Estimates, from a fitted model

# ML-estimated Debye temperature [kelvins]; ML-estimated formation enthalpy per atom [eV/atom]; ML-estimated thermal conductivity [W/mK]; ML-estimated volume per atom [Å³]; ML-estimated polycrystalline bulk modulus [GPa]
La3Ga4Co6Te16 = 196 -0.64 1.0 25.8 43.9
CCr2NdSi2 = 495 -0.46 7.2 14.31 141
Cd2SiAs4Sn (I-4) = 246 -0.17 3.3 25.5 66
K0.95Ni1.488Rh0.372Se2 (I4/mmm) = 194 -0.65 2.3 21.1 34.8
MnGeS = 320 -0.56 6.5 17.90 59
zirconium nickel phosphide Zr3Ni3P4 = 472 -1.2 7.6 14.34 171
Mn1.09Ni0.91 intermetallic (Fm-3m, cubic) = 403 -0.18 61 12.80 117
MgIn3 = 161 -0.11 90 24.4 41.1